Estimated by a model fitted to DFT

P2/c ZnWO4(111)/C2/c LuNbO4(110) stack by ML-predicted r2SCAN+rVV10 => work of separation per unit area 1.08 J/m^2